Y2In (P6_3/mmc, no. 194); ML-r²SCAN; formation energy -0.5 eV/atom
Hf4CoCu3S12 (I4/mmm, no. 139), Co/Hf site exchange, charge: 0; ML-r²SCAN; energy to exchange two nearby atoms 1.2 eV
amorphous Sb72La13Al8Y7 oxide; an ML model of a learned potential; density 4.7 g/cm³
Sr12Al14O33 (I-4), (001) surface, from the bulk band edges; ML-r²SCAN; ionization potential 4.1 eV
C(111) (Fd-3m) covered by Ag2SO4(011) (Fddd); ML-r2SCAN+rVV10 with HSE06 band edges; valence offset (film less substrate) 0.0 eV
Sc3Ni8Au (R3m, no. 160); ML-r²SCAN; formation energy -0.4 eV/atom
ZrGa2/AlN(0001); ML-r2SCAN with HSE06 band edges (remark: this method failed a lab check); electron barrier 2.5 eV
double perovskite La2CoPtO6; ML-r2SCAN+U and HSE06; electronic permittivity 5.4